Machine-learning estimates for known or invented materials.

Formula	Method	Remark	Interfacial work of separation [J/m^2]
Fd-3m La2Sn2O7(100) on P42/nmc ZrO2(100), fit 2	ML-r²SCAN+rVV10	this method failed a lab check	2.34
SnTe (111) [Fm3̄m]/ZnGeO₃ (0001) [R3̄] junction	ML-r²SCAN+rVV10	this method failed a lab check	0.62
R-3 NiTiO3(0001) on P63/m YCl3(10-10)	ML-r²SCAN+rVV10	this method failed a lab check	0.46
I4/m Nb5Se4(110) on P63/mmc LiNbO2(0001)	ML-r²SCAN+rVV10	this method failed a lab check	0.74
Nb₂Se (100) [C2/m]/PbTe (110) [Fm3̄m] junction	ML-r²SCAN+rVV10	this method failed a lab check	0.92
PtSe₂ (0001) [P3̄m1]/LaScO₃ (100) [Pnma] junction	ML-r²SCAN+rVV10	this method failed a lab check	0.41
Fe₃C (110) [Pnma]/WN (0001) [P6̄m2] junction	ML-r²SCAN+rVV10	this method failed a lab check	5.76
KI (100) [Fm3̄m]/Se (101̄0) [P3₁21] junction	ML-r²SCAN+rVV10	this method failed a lab check	0.20
NaI (110) [Fm3̄m]/PbTe (110) [Fm3̄m] junction	ML-r²SCAN+rVV10	this method failed a lab check	0.44
LuN (100) [Fm3̄m]/Ag₂ZnSnS₄ (001) [I4̄2m] junction	ML-r²SCAN+rVV10	this method failed a lab check	0.93
CaSnF₆ (011̄2) [R3̄]/AlGaN₂ (100) [Pmc2₁] [wurtzite (11-20)] junction	ML-r²SCAN+rVV10	this method failed a lab check	1.94
Mg₃P₂O₈ (011) [P2₁/c]/La₂SiO₅ (010) [P2₁/c] junction	ML-r²SCAN+rVV10	this method failed a lab check	1.02
Im-3m Li(111) on P63/mmc BN(0001), fit 2	ML-r²SCAN+rVV10	this method failed a lab check	0.22
Al (100) [Fm3̄m]/SiO₂ (100) [P4₁2₁2] junction	ML-r²SCAN+rVV10	this method failed a lab check	2.09
NaBr (100) [Fm3̄m]/Ca₃BiN (110) [Pm3̄m] junction	ML-r²SCAN+rVV10	this method failed a lab check	0.38
InSe (0001) [R3m]/SiO₂ (101) [I4̄2d] junction	ML-r²SCAN+rVV10	this method failed a lab check	0.76
Pnma Ir3Si4(100) on P6/mmm ZrB2(10-11)	ML-r²SCAN+rVV10	this method failed a lab check	3.45
Sb₂Te₃ (0001) [R3̄m]/TiAl (001) [P4/mmm] junction	ML-r²SCAN+rVV10	this method failed a lab check	2.63
Au (111) [Fm3̄m]/CaSO₄ (010) [Cmcm] junction, coincidence cell 2	ML-r²SCAN+rVV10	this method failed a lab check	0.39
ZnS (0001)A [P6₃mc] [4H polytype]/XeF₄ (100) [P2₁/c] junction	ML-r²SCAN+rVV10	this method failed a lab check	1.49
Nb₃S₄ (101̄0) [P6₃/m]/MoO₂ (010) [P2₁/c] junction	ML-r²SCAN+rVV10	this method failed a lab check	1.55
Pm-3n V3Ge(100) on Pbcn Rh2S3(100)	ML-r²SCAN+rVV10	this method failed a lab check	3.47
GeAsSe (001) [Pnna]/Bi₂GeTe₄ (0001) [R3̄m] junction	ML-r²SCAN+rVV10	this method failed a lab check	0.24
Ag₃Sn (100) [Pmmn]/BaBiO₃ (001) [C2/m] junction	ML-r²SCAN+rVV10	this method failed a lab check	0.98